Task: estimate the ML model of a learned potential result for amorphous As86Al11Ta3 oxynitride with 24% N.
Answer: specific mass 4.03 g/cc

Q: What does ML-r2SCAN+rVV10 give for a cubic Nb(100)/TaN(10-10) [P-6m2] stack (remark: this method failed a lab check)?
A: The work of separation is 3.64 J m-2.

Q: What does ML-r2SCAN meta-GGA give for a film of Pd₃Rh on Al₂O₃ (remark: a learned potential made the glass; this method failed a lab check)?
A: The effective metal work function is 4.96 eV.

Task: estimate the ML-HSE06 hybrid DFT result for orthorhombic AlThF₇ in No. 19.
Answer: high-frequency dielectric constant ε_∞ 2.25